Machine-learning estimates

ML-r2SCAN+rVV10 run on GeSi4Se4S2 (space group I-4m2) finished: effective mass of electrons = 0.52 mₑ